The following values are all machine-learning estimates of the named functional's results, rather than calculations or measurements. Some random noise has been added.

Question: For Au on Ga's site next to C on N's site in wurtzite GaN (P63mc), what is the Eb (neutral defects, positive means attraction) in ML-estimated HSE06? Answer: about 1.5 eV.
The ML-estimated HSE06 functional places the pair binding energy (neutral pair from neutral constituents, > 0 is attractive) for Li_Zn–Na_i in zinc selenide at 2.9 eV.
Using ML-estimated HSE06, we find that the association energy for neutral defects (positive = bound) for a lanthanum vacancy next to oxygen-site carbon in A-lanthanum oxide is 2.82 eV.
Going by ML-estimated HSE06, the E_bind (neutral defects, isolated defects minus complex) for B on Hf's site next to S on O's site in HfSiO4 (I41/amd) should be 1.83 eV.
Entry for the complex formed by a Ta dopant on a Ge site and a Sr dopant on a Ge site in tetragonal GeO$_{2}$: ML-estimated HSE06 binding energy (positive if they attract) (between neutral defects) = 3.6 eV.
ML-estimated HSE06 puts the pair binding energy (neutral pair from neutral constituents, positive means attraction) for a defect pair of Hf replacing Ga and Te replacing Sb in zinc-blende GaSb at about 0.6 eV.
Within ML-estimated HSE06, the Eb (positive = bound) for neutral defects for a substitutional palladium impurity at the lanthanum site paired with an oxygen self-interstitial in A-lanthana comes to -0.2 eV.
In the ML-estimated HSE06 description of a complex of interstitial Pt and Se-site C in zincblende zinc selenide, the complex binding energy (neutral defects, isolated defects minus complex) is 3.1 eV.
Applied to a complex of a vanadium-for-aluminum substitution and sulfur at an interstitial site in alpha-alumina (R$\bar{3}$c), ML-estimated HSE06 gives the binding energy (neutral pair from neutral constituents, energy released on pairing) as 5.5 eV.
Based on ML-estimated HSE06, the binding energy (positive if they attract) (between neutral defects) for Al at an interstitial site next to a Mn dopant on a Ti site in anatase TiO<sub>2</sub> is estimated at 3.8 eV.
Method: ML-estimated HSE06; property: complex binding energy (neutral defects, energy released on pairing); structure: a defect pair of Sr on the Hf site and Mg on the Hf site in ferroelectric orthorhombic hafnium oxide; value: about -0.4 eV.
With ML-estimated HSE06, the complex binding energy (positive means attraction) for neutral defects for the Zn-Au pair (Zn_i–Au_i) in zircon (ZrSiO4) is 2.1 eV.
Note on a C atom occupying an In lattice site adjacent to an interstitial Li atom (C_In–Li_i) in bixbyite In2O3 (Ia-3): pairing energy (positive means attraction) for neutral pair from neutral constituents with ML-estimated HSE06 is about 1.5 eV.
ML-estimated HSE06 predicts the Eb (energy cost of separating the pair) for neutral pair from neutral constituents for a substitutional Se impurity at the N site next to a substitutional Br impurity at the N site in zinc-blende BN to be 0.3 eV.
Q: What is the ML-estimated HSE06 Eb (> 0 is attractive) for neutral defects for a defect pair of Mn on the Si site and Be on the Si site (Mn_{Si}–Be_{Si}) in β-N4Si3? A: 2.18 eV.
The table lists the ML-estimated HSE06 pairing energy for neutral defects (positive = bound) for the Mn–Y complex (Mn(Ge)–Y(Ge)) in rutile germanium dioxide as 1.2 eV.
The ML-estimated HSE06 value of the binding energy (positive if they attract) (between neutral defects) for Y on Ga's site next to interstitial S in wurtzite GaN (P63mc) is 0.41 eV.
